| Compound | Space group | Theory | CIE L* |
|---|---|---|---|
| Zr6OsTe2 | P-62m | ML-r2SCAN meta-GGA | 78.8 |